Estimates, from a fitted model

# ML-estimated zero-frequency dielectric constant; ML-estimated Young's modulus [GPa]; ML-estimated Debye temperature Θ_D [K]; ML-estimated formation enthalpy [eV per atom]; ML-estimated bulk modulus K [gigapascals]
Gd2CuH4S2O12, 8.0, 75, 372, -1.99, 60
SrHf0.65Ti0.35O3, 52, 249, 484, -3.60, 158
Ca2ZnSi2S7, 10, 61, 341, -1.42, 50
Ba2InNbMo0.012W0.008O6.06, 31, 211, 455, -2.94, 151
Sr2PrSbO6, 17, 161, 432, -2.95, 133
Ca2O3, 10, 142, 560, -2.68, 106
K2BeCO4, 6.1, 55, 412, -2.25, 43.6
O2ZrP3, 15, 140, 452, -1.68, 101
MgHg3F8, 9, 57, 224, -2.14, 80
Sr3MnMo2O9, 26, 156, 429, -2.68, 135
KCu4As3O12 (P-1), 8.0, 84, 362, -1.31, 56
Nd0.81Y0.19FeO3, 27, 208, 488, -2.83, 177
Cd2Si, 23, 83, 273, 0.02, 63
AlCrN3, 15, 235, 683, -0.71, 143
K2CaAs2Se7, 11, 24.0, 169, -0.79, 18.9
AlBN2, 9, 442, 1147, -1.38, 255
Rb16Nb2N8O, 12, 23.8, 162, -0.44, 25.3
Sr0.8Ba1.2HoNbCe0.018O6.04, 36, 186, 423, -3.42, 139
Ca2La2Nb4O15, 30, 133, 414, -3.29, 110
CaBeB2S5, 9, 70, 391, -1.08, 48.1
YbSnTaO6, 19, 218, 447, -3.00, 174
Ga3Ge10Cl3O13, 10, 52, 285, -1.52, 32.0
YPbNbO6, 21, 155, 396, -2.60, 147
Rb3Ca5AsSe4S4, 10, 45.3, 233, -1.77, 33.2
TbP3H6O12 (P-6), 5.8, 53, 391, -2.15, 38.5
K2ClF5, 6.3, 23.4, 227, -1.83, 19.1
Sb2S2.94Se0.06, 78, 38.1, 212, -0.28, 27.6
Gd6Cl13, 8, 41.1, 204, -2.44, 33.9
CeZrTaO6, 31, 179, 421, -3.59, 145
KNd2NbS6, 22, 61, 251, -1.80, 47.7
Na2MoSO6, 6.9, 46.2, 331, -1.92, 32.6
Ge3Y4O12, 10, 144, 457, -3.09, 125